Surrogate-model predictions

estimated r2SCAN+rVV10 predicts that I4/mmm Na2HgO2(001) on Ia-3 In2O3(100) has an interface separation energy of 0.5 J m⁻².
estimated r2SCAN+rVV10 predicts that holmium monotelluride (100) on top of hexagonal niobium nitride (10-10) has an interface separation energy of 1.7 J m⁻².